Surrogate-model predictions

crystal; method; ideal work of separation (W_sep) [J/m^2]
Pnma LaInO3(100) on F-43m AlAs(110); ML-r²SCAN+rVV10; 1.89